Calculated results with some random noise added

crystal, symmetry, case, theory, remark, result
alpha-quartz GeO2, P3121, Si_Ge-V_Ge complex, approximate HSE06, Si_Ge–v_Ge(-4) may not be converged; Si_Ge–v_Ge can rearrange into a lower defect; v_Ge(-4) may not be converged; v_Ge can rearrange into a lower defect, equilibrium binding energy at the conduction band's bottom -0.44 eV
InGaZnO4, P2/m, "W on In's site next to interstitial O, an ordered alloy", approximate HSE06, the host may rearrange around W_In–O_i(0), binding energy for E_F pinned at the conduction band's bottom 1.86 eV
polar orthorhombic HfO2, -, silicon substituting for hafnium paired with substitutional strontium on the hafnium sublattice, approximate HSE06, the host may rearrange around Si_Hf–Sr_Hf(0), fixed-charge binding energy for Si_Hf(0) + Sr_Hf(0) → Si_Hf–Sr_Hf(0) 1.91 eV
HfZrO4, Pc, "La-on-Hf substitution with substitutional Y on the Zr site as its nearest neighbour, an ordered alloy", approximate HSE06, the host may rearrange around La_Hf(+1), energy gain upon La_Hf(+1) + Y_Zr(-1) → La_Hf–Y_Zr(0) 0.88 eV
α-quartz SiO2, -, first-neighbour pair formed by C occupying one O site and a vacancy left by a missing O atom, approximate HSE06, the host may rearrange around C_O–v_O(+4); C_O–v_O(+4) may not be converged; C_O–v_O(+2) has rearranged away from the named sites; the host may rearrange around C_O–v_O(+2); a lower state of C_O–v_O(+2) may be missing; C_O–v_O(+2) may not be converged, +4/+2 charge-state transition energy above the VBM 0.32 eV
silicon, -, Au_Si-Li_i complex, approximate HSE06, -, ε(0/-1) referenced to the valence band edge 1.2 eV
cubic BAs, F-43m, As_B-Si_B complex, approximate HSE06, -, binding energy (positive if they attract) (As_B(0) + Si_B(+1) + e⁻ → As_B–Si_B(0)) 0.72 eV
diamond (C), -, substitutional Sn on the C sublattice paired with Sn on the C site, approximate HSE06, Sn_C–Sn_C(0) may not be converged, association energy for Sn_C(0) + Sn_C(0) → Sn_C–Sn_C(0) -4.71 eV
monoclinic ZrO2, -, nearest-neighbour pair of Ga occupying one Zr site and the F_i defect, approximate HSE06, the host may rearrange around F_i(0); F_i can rearrange into a lower defect, charge-conserving binding energy for Ga_Zr(0) + F_i(0) → Ga_Zr–F_i(0) 1.94 eV
sphalerite-type CdTe, -, As atom occupying a Te site next to As in place of one Te atom, approximate HSE06, the host may rearrange around As_Te(+1), "energy lowering upon pairing, As_Te(+1) + As_Te(+1) → As_Te–As_Te(+2) 0.55 eV"
zinc-blende SiGe, -, "C_Si-V_Ge pair, an ordered alloy", approximate HSE06, C_Si–v_Ge(+1) can rearrange into a lower defect; C_Si–v_Ge(0) can rearrange into a lower defect; at or just beyond a band edge in HSE06, ε(+1/0) referenced to the valence band edge 0.12 eV
WSe2, P63/mmc, "Hf in interstitial configuration with charge +2, bulk 2H, unpaired electrons: 2", approximate r2SCAN, "r2SCAN's barrier changed by -0.15 eV from the smaller supercell to the larger, so it may not be converged in the cell's size", migration barrier (within the (0 0 1) plane) 0.72 eV
zinc-blende SiC, -, N at a site normally held by C directly beside a single B atom replacing C, approximate HSE06, -, energy gain upon B_C(0) + N_C(+1) → B_C–N_C(+1) 0.12 eV
beta-Si3N4, P63/m, B at a site normally held by Si adjacent to the B-on-Si substitution, approximate HSE06, the host may rearrange around B_Si–B_Si(0), 0/-1 charge-state transition energy above the VBM 1.94 eV
Y2O3, Ia-3, "migration of interstitial P, bixbyite, charge -1", approximate r2SCAN, -, migration enthalpy (in all three dimensions) 1.54 eV
B1 MgO, -, "extra, interstitial hydrogen atom paired with a hydrogen atom at an interstitial site", approximate HSE06, -, binding energy (positive if they attract) (H_i(-1) + H_i(-1) → H_i–H_i(-2)) -0.46 eV
wurtzite GaN, -, Cd_Ga substitutional defect as a nearest neighbour of the P_N substitutional defect, approximate HSE06, Cd_Ga–P_N can rearrange into a lower defect, 0/-1 charge-state transition energy above the VBM 1.23 eV
rutile SnO2, -, Ga on the Sn sublattice and a single Ga atom replacing Sn side by side, approximate HSE06, -, charge-conserving binding energy for Ga_Sn(-1) + Ga_Sn(0) → Ga_Sn–Ga_Sn(-1) 0.27 eV
Si2N2O, Cmc21, carbon atom occupying a nitrogen site next to carbon at a nitrogen site, approximate HSE06, -, defect-pair binding energy for C_N(-1) + C_N(0) → C_N–C_N(-1) -0.15 eV
CuAu-type InGaAs2, -, "Si_In-V_Ga pair, an ordered alloy", approximate HSE06, Si_In–v_Ga can rearrange into a lower defect; v_Ga can rearrange into a lower defect, complex binding energy for total charge -2 1.12 eV
cubic BN, -, "Be on B moving with a neighbouring V_B, q = -4", approximate HSE06, "The guest and the vacancy have formal charges of one sign, so they may repel, and be kept together only by the definition", long-range migration barrier (in all three dimensions) 3.75 eV
β-Ga2O3, -, Al at a site normally held by Ga adjacent to Be substituting for Ga, approximate HSE06, -, ε(0/-1) − E_V 1.26 eV
molybdenite (MoS2), P63/mmc, Cl_S-Se_S pair, approximate HSE06, -, equilibrium binding energy at the valence band's top -0.17 eV
zinc-blende GaAs, -, nearest-neighbor pair of In on the Ga site and Ga on the As site, approximate HSE06, -, binding energy for E_F pinned at the conduction band's bottom 0.15 eV
InP, -, "Mg_In bound to a nearest-neighbour In vacancy carrying total charge -4, zinc-blende", approximate r2SCAN, "The guest and the vacancy have formal charges of one sign, so they may repel, and be kept together only by the definition; In r2SCAN a form with the empty site further from the guest, or the host further rearranged, lies up to 0.2 eV below the lowest compact form", migration barrier (in all three dimensions) 1.28 eV
cubic AlAs, -, nearest-neighbor pair of a vacant arsenic site and beryllium replacing an aluminum atom, approximate HSE06, -, neutral complex dissociation energy 2.56 eV
Ni, Fm-3m, "In migration by the vacancy mechanism, fcc, on Ni's site, paired with a vacancy of Ni", approximate r2SCAN, -, migration barrier (in all three dimensions) 1.78 eV
wurtzite AlN, -, first-neighbour pair formed by C substituting for N and substitutional Hf on the Al site, approximate HSE06, -, thermodynamic +3/+1 level above the valence band 0.27 eV
rhombohedral LaAlO3, R-3c, Ca_La substitutional defect with a single O vacancy as its nearest neighbour, approximate HSE06, -, thermodynamic charge transition level (+2/+1) from the valence band -0.24 eV
LiTaO3, -, "W_int in the +6 charge state, rhombohedral", approximate HSE06, "In r2SCAN a form with the displaced host atom further from the guest, or the host further rearranged, lies up to 0.2 eV below the lowest compact form; In r2SCAN the search met a form with two or more host atoms on other elements' sites, 3.4 eV under the path's top; The lowest form's or the saddle's largest moves, in the smaller cell and then in HSE06, add up to over 0.8 Å, so HSE06's value is less sure", hopping barrier for long-range diffusion (in all three dimensions) 4.5 eV
ZnO, P63mc, "Ti(Zn) diffusing via V(Zn) [0], wurtzite", approximate r2SCAN, -, migration barrier (within the (0 0 1) plane) 1.99 eV
ZnS, F-43m, "+2 state of Be(i), zinc-blende", approximate r2SCAN, -, energy barrier for diffusion (excluding formation) (in all three dimensions) 1.37 eV